Surrogate-model predictions for real and hypothetical materials

Calculations on the (110) surface of MoCoB (Pnma) with ML-r²SCAN yield an E_ads(O) from r2SCAN of -1.58 eV.
Calculations on the cubic Ga8Ru3Rh (110) surface (Pm-3m) with an ML model of the study of adsorption in HSE06+D4 (starting from r²SCAN+rVV10's structures) yield a HSE06+D4 adsorption energy of hydrogen of -0.52 eV.
Calculations on the triclinic Mo4Cs2O13 (001) surface (P-1) with ML-RPBE yield an adsorption energy of OH calculated with the RPBE functional of 2.30 eV.
Calculations on the (110) surface of Nb3Ru5 (Im-3m) with ML-RPBE yield an adsorption energy of OH calculated with the RPBE functional of -1.16 eV.
With ML-RPBE, we obtain for the (2-1-11) surface of Nb2MoO6 (P-31m) a RPBE ΔE_ads(*N) of 0.16 eV.
Calculations on the cubic CuTe2 (100) surface (Pa-3) with an ML model of the study of adsorption in HSE06 (starting from r²SCAN's structures) yield an energy of hydrogen adsorption with the Heyd–Scuseria–Ernzerhof (HSE06) functional of 0.27 eV.
With ML-RPBE, we obtain for the tetragonal Ga5CoW (112) surface (P4/mmm) a RPBE ΔE_ads(*H) of -0.35 eV.
With an ML model of the study of adsorption in HSE06 (starting from r²SCAN's structures), we obtain for the (001) surface of MgW (Cmmm) a ΔE_ads(CO) at the HSE06 level of -0.67 eV.
With ML-RPBE, we obtain for the orthorhombic SnIn3Fe3CoO12 (010) surface (Cmc2_1) an adsorption energy of CO calculated with the RPBE functional of -0.41 eV.
Calculations on the tetragonal ZnCo3La2Ge4 (102) surface (P-4m2) with an ML model of the study of adsorption in HSE06+D4 (starting from r²SCAN's structures) yield a HSE06+D4 adsorption energy of hydrogen of -0.58 eV.
Calculations on the orthorhombic Zr4SiB2 (130) surface (Cmcm) with ML-RPBE yield an adsorption energy of COOH calculated with the RPBE functional of -2.39 eV.
Calculations on the tetragonal Pd4CaP3 (102) surface (P4/mmm) with an ML model of the study of adsorption in HSE06 (starting from r²SCAN's structures) yield an energy of oxygen adsorption with the Heyd–Scuseria–Ernzerhof (HSE06) functional of -0.43 eV.
Calculations on the (210) surface of Gd3InO (Pm-3m) with ML-r²SCAN yield an E_ads(F) from r2SCAN of -3.26 eV.
Calculations on the cubic Re2CrTi (110) surface (Fm-3m) with ML-RPBE yield an adsorption energy of OH calculated with the RPBE functional of -1.33 eV.
With ML-RPBE, we obtain for the orthorhombic Sn3PdCa (131) surface (Cmmm) a RPBE ΔE_ads(*H) of 0.17 eV.
With ML-RPBE, we obtain for the tetragonal SrHo3CuAs3Ru2 (102) surface (P4/mmm) an adsorption energy of OH calculated with the RPBE functional of -1.61 eV.
With ML-RPBE, we obtain for the tetragonal Ni2CaGe2 (001) surface (I4/mmm) an adsorption energy of OH calculated with the RPBE functional of -1.30 eV.
Calculations on the orthorhombic Ru3Ni3Nb2 (111) surface (Pmmm) with an ML model of the study of adsorption in HSE06+D4 (starting from r²SCAN's structures) yield a HSE06+D4 adsorption energy of sulfur of -3.10 eV.
With ML-RPBE, we obtain for the (10-12) surface of Ca6GeAl (P-6m2) a RPBE ΔE_ads(*C) of 2.36 eV.
Calculations on the (100) surface of CaHfO3 (I4/mcm) with ML-RPBE yield a RPBE ΔE_ads(*C) of 4.53 eV.
Calculations on the (211) surface of Fe3Ga3Ge4 (Im-3m) with ML-RPBE yield an adsorption energy of CH3 calculated with the RPBE functional of 0.69 eV.
Calculations on the (20-21) surface of CaLa2Au6 (P6/mmm) with ML-RPBE yield a RPBE ΔE_ads(*H) of -0.06 eV.
Calculations on the hexagonal Sn6Mn6Dy (10-10) surface (P6/mmm) with an ML model of the study of adsorption in HSE06 (starting from r²SCAN's structures) yield a ΔE_ads(H2O) at the HSE06 level of -0.81 eV.
Calculations on the monoclinic Ni3Zn3V2 (201) surface (C2/m) with an ML model of the study of adsorption in HSE06+D4 (starting from r²SCAN's structures) yield a ΔE_ads(H2O) at the HSE06-D4 level of -0.89 eV.
Calculations on the (112) surface of MgSc5Al6Cd2Hg3 (Immm) with ML-RPBE yield a RPBE ΔE_ads(*H) of -0.48 eV.
Calculations on the monoclinic Bi2Tl3Se2 (11-1) surface (C2/m) with an ML model of the study of adsorption in HSE06+D4 (starting from r²SCAN's structures) yield a ΔE_ads(CO) at the HSE06-D4 level of -0.22 eV.
Calculations on the (11-20) surface of Y2PtZn16 (R3m) with ML-RPBE yield a RPBE ΔE_ads(*N) of -0.47 eV.
Calculations on the (10-11) surface of Sc10Ga3Te3 (R3) with ML-RPBE yield a RPBE ΔE_ads(*H) of -1.04 eV.
With ML-RPBE, we obtain for the monoclinic InNi2Mg2 (11-2) surface (C2/c) a RPBE ΔE_ads(*N) of -0.07 eV.
With ML-r²SCAN, we obtain for the orthorhombic Cu2Pd5Si (100) surface (Pbam) an E_ads(N) from r2SCAN of 0.75 eV.
With ML-RPBE, we obtain for the tetragonal CuMoGe (111) surface (I4/mmm) an adsorption energy of OH calculated with the RPBE functional of -0.36 eV.
With ML-RPBE, we obtain for the tetragonal GaNiPt2 (111) surface (I4/mmm) a RPBE ΔE_ads(*H) of -0.36 eV.